Crystal & Symmetry & System & Method & Remark & Result \\
\hline
BaLa3MgCoH12 & R-3m & - & ML-DFT-r2SCAN & - & estimated band gap 0.64 eV \\
YRh4In6 & #121 & - & ML-DFT-PBEsol & - & phonon-limited resistivity at 300 K 99 μΩ cm \\
Ra2ZnF6 & I4/mmm & (116) surface, from the bulk band edges & ML-DFT-r2SCAN & - & ionization energy 7.12 eV \\
LiMoO3(11-20) surface & #161 & - & ML-DFT-r2SCAN & - & work function 4.78 eV \\
Ba2MnZrTe5 & #36 & - & ML-r²SCAN+rVV10 & - & formation energy -1.41 eV per atom \\
HfPd/HfO2 stack, with 2 interfacial O atoms per nm² & - & - & ML-DFT-r2SCAN & a learned potential made the glass & unrelaxed work of separation 3.81 J/m² \\
monolayer GaTe on Pd(111) & - & - & ML-r²SCAN+rVV10 with HSE06 band edges & this method failed a lab check & electron barrier 0.97 eV \\
YPuZn2As2O2 & #99 & - & ML-DFT-r2SCAN & - & formation energy -1.94 eV per atom \\
VNi2Zn(110) surface & #225 & - & ML-RPBE & - & adsorption energy of H by RPBE -0.64 eV \\
CaPd5C3 & P-1 & (101) surface & ML-DFT-r2SCAN & - & adsorption energy of H by r2SCAN -0.55 eV \\
P3H28C19NO22 & #2 & - & ML-r²SCAN+rVV10 & - & hole mass 15.5 m_e \\
TaNbFe2 & #123 & - & ML-DFT-r2SCAN & - & plasma frequency 5.00 eV \\
F-43m InP(110) on I4/mmm Sr2TiO4(001) & - & - & ML-r²SCAN+rVV10 with HSE06 band edges & - & valence offset (film less substrate) 2.06 eV \\
TeSO & #11 & - & ML-r²SCAN+rVV10 & - & estimated band gap 1.61 eV \\
AlVF6 & #163 & - & ML-r²SCAN+U & - & bulk modulus 56 GPa \\
Ca2ZrSnGe2O10 & #2 & Ge-site vacancy & ML-DFT-HSE06 & further charges may be stable & transition level above valence band (0/-1) 2.43 eV \\